# Values estimated by a neural network for real and hypothetical materials (not calculations)

- C25H24AgN8O3Cr (space group P1): ML-r2SCAN+rVV10 pressure derivative of the band gap -43 meV/GPa
- AsCa₂CdSb (space group P2₁/m, #11): ML-r2SCAN+rVV10 pressure derivative of the band gap -24 meV/GPa